Estimates, from a fitted model

# ML-estimated band-gap energy [eV]; ML-estimated room-temperature thermal conductivity [W/(m K)]; ML-estimated modulus of compression [GPa]
AsPS: 2.05 4.21 14.0
Ta0.05Mo0.95S2 (P63/mmc, #194): 1.82 59 54
BaCaP2Ag2: 1.11 1.96 58
In0.7Ga0.3P: 1.71 15.7 73
FeSb1.7Al0.3S4: 0.93 1.31 38.9
Y4Hf2Te13Al2: 0.64 0.81 36.0
CuAsPbS2.2Se0.8: 1.39 0.62 35.3
Ag2ZrF2(SO3)2: 3.53 0.85 37.2
CaTaPO2 (Pnma, #62): 1.36 3.24 129
LiRu3(BiO3)4: 0.57 1.88 109
Lu0.6Ho0.4VO4: 3.66 6.5 140
Al0.19Ga0.81As: 1.66 12.2 75
Sn0.84Cd0.16Se: 0.79 0.61 42.6
Rb3Sb0.5Lu1.5Cl9: 4.22 0.57 17.5
Ga1.13In0.87Se3: 2.18 1.06 37.6
KSbO2: 2.88 2.01 28.4
K2FeTe2: 1.52 1.19 18.2
CdAg2SnSe4: 1.05 0.80 45.4
Al0.85Ga0.15Sb0.06As0.94: 1.99 14.0 73
Co0.96Zn0.04C2O2N2: 3.81 4.04 35.8
Ge0.26Sn0.74Sb2Te4: 0.36 0.64 32.8
KAg3S2: 1.29 0.470 40.9
Ba2Ca2B3.2Fe0.8O10: 2.80 2.37 89
Cr3Ag6Mo5O27: 2.12 1.08 63